Within ML-r2SCAN meta-GGA, InGeTaO6 in P42nm is found to have a largest harvesting figure of 2.37 GPa.
Within ML-r²SCAN+rVV10 and r²SCAN, BiSN2O8 in #33 is found to have a largest harvesting figure of 0.79 GPa.
Sb2O6Se in #18 was studied in ML-r²SCAN+rVV10 and r²SCAN, where its largest harvesting figure equals 0.77 GPa.
CdGeTe2 in #160 was studied in ML-r²SCAN+rVV10 and r²SCAN, where its largest harvesting figure equals 2.16 GPa.
Mg4HgTe2Se3 in P1 was studied in ML-r²SCAN+rVV10 and r²SCAN, where its largest harvesting figure equals 1.04 GPa.
Within ML-r²SCAN and HSE06, LaPdNd3S7 in #173 is found to have a largest harvesting figure of 2.72 GPa.
BaAl2GeO6 in Cc was studied in ML-r2SCAN meta-GGA, where its largest harvesting figure equals 2.44 GPa.
Within ML-r²SCAN+rVV10 and r²SCAN, HgBa2AsP in #36 is found to have a largest harvesting figure of 2.40 GPa.
Within ML-r²SCAN+U and HSE06, MnZn2F6 in #146 is found to have a largest harvesting figure of 0.91 GPa.
BaAs2Cl12 in #1 was studied in ML-r²SCAN+rVV10 and r²SCAN, where its largest harvesting figure equals 0.29 GPa.
MoY2Sr2Se5O2 in #5 was studied in ML-r²SCAN+rVV10 and r²SCAN, where its largest harvesting figure equals 1.08 GPa.
Within ML-r²SCAN and HSE06, AlMnSc3S7 in #173 is found to have a largest harvesting figure of 1.03 GPa.
Within ML-r2SCAN meta-GGA, GaRhTa in #216 is found to have a largest harvesting figure of 0.69 GPa.
FeSb3As6O24 in #146 was studied in ML-r²SCAN+U and HSE06, where its largest harvesting figure equals 0.14 GPa.
AlLa7P8 in #216 was studied in ML-r²SCAN+rVV10 and r²SCAN, where its largest harvesting figure equals 0.36 GPa.
Ga2ZnSiN4 in #31 was studied in ML-r2SCAN meta-GGA, where its largest harvesting figure equals 4.07 GPa.
BiMg3Sb in #156 was studied in ML-r²SCAN+rVV10 and r²SCAN, where its largest harvesting figure equals 0.30 GPa.
Within ML-r²SCAN+rVV10 and r²SCAN, GaAg23BAs7S32 in #8 is found to have a largest harvesting figure of 1.59 GPa.
Within ML-r2SCAN meta-GGA, AlB5O10H2 in #5 is found to have a largest harvesting figure of 3.67 GPa.
Within ML-r2SCAN meta-GGA, SnMgAs2 in #122 is found to have a largest harvesting figure of 0.04 GPa.
SnMgLi2S4 in #82 was studied in ML-r²SCAN+rVV10 and r²SCAN, where its largest harvesting figure equals 1.55 GPa.
In2Sr2O5 in #46 was studied in ML-r2SCAN meta-GGA, where its largest harvesting figure equals 5.13 GPa.
Li2SbNbO6 in #99 was studied in ML-r2SCAN meta-GGA, where its largest harvesting figure equals 6.63 GPa.
HfSnCa2N4 in #82 was studied in ML-r2SCAN meta-GGA, where its largest harvesting figure equals 32.47 GPa.
ordered Ga0.5In0.5Sb in #115 was studied in ML-r2SCAN meta-GGA, where its largest harvesting figure equals 0.20 GPa.
Sr5Si2B6Ru2O23 in #173 was studied in ML-r²SCAN and HSE06, where its largest harvesting figure equals 0.92 GPa.
Within ML-r²SCAN and HSE06, MnDy4OS6 in #186 is found to have a largest harvesting figure of 1.79 GPa.
orthorhombic In2Ba2O5 was studied in ML-r2SCAN meta-GGA, where its largest harvesting figure equals 3.62 GPa.
Within ML-r²SCAN+rVV10 and r²SCAN, CdSr2AsP in #36 is found to have a largest harvesting figure of 3.62 GPa.
Within ML-r2SCAN meta-GGA, ordered MgBeAl2Ag2Te4.5Se1.5 in #5 is found to have a largest harvesting figure of 0.19 GPa.
Within ML-r2SCAN meta-GGA, ordered Mg0.4Cd0.6Te0.2S0.8 in #1 is found to have a largest harvesting figure of 1.47 GPa.
Within ML-r2SCAN meta-GGA, YBiV2O8 in #119 is found to have a largest harvesting figure of 1.03 GPa.